Formula; Symmetry; Case; Theory; Remark; Result
F-doped Au at 650 K; -; -; ML-r²SCAN; -; free energy of segregation to grain boundaries -0.45 eV
GaP1−xSbx (x = 0.8125)–In0.375Al0.625As0.1875Sb0.8125 heterointerface (substrate: InP(001)); -; -; ML-HSE06 with spin–orbit coupling; this method failed a lab check; hole barrier from the first layer into the second 0.07 eV
ZnGeO3(0001)/Ta3N5(001) heterojunction, coincidence cell 2; -; -; ML-r²SCAN+rVV10 with HSE06 band edges; -; valence offset (film less substrate) -2.39 eV
Cd1 Mg1 Te2; #133; -; ML-r²SCAN; -; electronic permittivity by r2SCAN 5.74
Be1 S4 Zn3; #121; -; ML-r²SCAN, quasi-harmonic to first order; -; mean linear thermal expansion at 300 K by r2SCAN 7.4 10⁻⁶/K
Cu3 Pt1 Y4; #123; Cu/Pt site exchange, charge: 0; ML-r²SCAN; -; energy to exchange two nearby atoms 0.02 eV
Cl8 O24 Sr1 Zn3; #2; -; ML-HSE06 with spin-orbit coupling where it matters, over all directions; -; mean electron effective mass 4.3 electron masses
Cd1 F6 Pd1; #148; Cd/Pd site exchange, charge: 0; ML-r²SCAN+U; -; energy to exchange two nearby atoms 2.83 eV
Y3Rh2IrSn3; P-62m; -; ML-r²SCAN; -; shear modulus 43.2 GPa
Pd; #225; single platinum impurity atom; ML-r²SCAN; -; heat of solution from its element -0.10 eV
amorphous Ti58Zr31Ta11 oxide; -; -; ML-r²SCAN+rVV10; a learned potential made the glass; formation energy -3.38 eV/atom
KFeO(CO3); P21/c; -; ML-r²SCAN+U; -; mean electron effective mass 27.2 electron masses
N2 Pd1 Re1(11-21) surface; #187; -; ML-r²SCAN; -; work function 4.89 eV
amorphous Ta52La28Mg20 oxide; -; -; ML-r²SCAN; a learned potential made the glass; static dielectric constant 19.3
amorphous Ta65Si17Nb10B8 alloy; -; -; ML-r²SCAN; a learned potential made the glass; formation energy -0.18 eV/atom
a-Al2O3-Ta2O5-SiO2 (32 mol% Al2O3 and 28 mol% Ta2O5, balance SiO2); -; -; ML-r²SCAN; a learned potential made the glass; formation energy -2.99 eV/atom
Cd3Pd in contact with SiO2; -; -; ML-r²SCAN; a learned potential made the glass; unrelaxed work of separation 0.13 J/m²
Ca2 Cu1 I2 O2; #139; -; ML-r²SCAN+rVV10; -; formation energy -2.00 eV per atom
Hf1 O5 Zr4; #87; neutral missing O atom (VO), μ_O at the O-rich limit; ML-r²SCAN; -; formation energy 5.58 eV
a-Te52Se28Sb20; -; -; ML-r²SCAN+rVV10; a learned potential made the glass; formation energy 0.00 eV/atom
C11H7Br2N5O6; #2; temperature: 300 K; ML-r²SCAN+rVV10; -; isotopically pure lattice thermal conductivity 1.40 W/(m K)
monolayer WSe2 on Cr(110); -; -; ML-r²SCAN+rVV10; -; unrelaxed work of separation 1.42 J/m²
Nb1 O6 Ti2; #65; -; ML-r²SCAN; without LO-TO splitting; highest zone-center phonon frequency 783 cm⁻¹
Ga4 Pt1 Ru3(012) surface; #47; -; ML-r²SCAN; -; surface energy 1.83 J/m²
amorphous In38Si32Zn22Mg8 oxide; -; -; ML-r²SCAN+rVV10; a learned potential made the glass; formation energy -2.26 eV/atom
ZrNCl monolayer in contact with Ta2Se; -; -; ML-r²SCAN+rVV10 with HSE06 band edges; this method failed a lab check; electron barrier 0.16 eV
Cu2 F2 Mn1 S1 Sr2; #99; -; ML-r²SCAN; -; mean electron effective mass 0.42 electron masses
Li2AgTaTe4; P-42m; -; ML-HSE; -; electronic permittivity 4.72
F6 Se1(110) surface; #62; -; ML-r²SCAN+rVV10; -; surface energy 0.10 J/m²
Br1 Ca16 S15; #217; -; ML-GGA-PBEsol; -; formation energy -2.11 eV per atom
a-Se52S39Ga9; -; -; ML-r²SCAN+rVV10; a learned potential made the glass; formation energy -0.03 eV/atom
Ag1 As1 Be1 O4; #82; -; ML-r²SCAN; -; electronic permittivity 3.26